Estimated by a model fitted to DFT

| compound | space group | case | method | result |
|---|---|---|---|---|
| Y2O3 | Ia-3 | Ar migration by the interstitial mechanism, bixbyite, charge 0 | ML-estimated r2SCAN | diffusion barrier 1.43 eV |
| TiC | Fm-3m | Re_Ti + V_Ti complex, rock-salt | ML-estimated r2SCAN | hopping barrier for long-range diffusion 5.3 eV |
| HfO2 | Pca21 | 0 state of C_int, polar orthorhombic | surrogate HSE06 | long-range migration barrier 1.51 eV |
| fluorite CaF2 | - | Pt_int carrying total charge +2 | estimated r2SCAN | hopping barrier for long-range diffusion 2.25 eV |
| LiTaO3 | R3c | interstitially diffusing Zr in the +2 charge state, rhombohedral | ML-estimated r2SCAN | migration barrier 2.27 eV |
| C | Fd-3m | interstitial antimony diffusion, diamond-cubic, charge +1 | ML-predicted HSE06 | hopping barrier for long-range diffusion 5.31 eV |
| ZnSe | - | Zr interstitial with charge +4, zinc-blende | estimated HSE06 | migration barrier 1.77 eV |
| SnO2 | P42/mnm | palladium migration by the interstitial mechanism, rutile, charge +1 | ML-predicted r2SCAN | energy barrier for diffusion (excluding formation) 0.37 eV |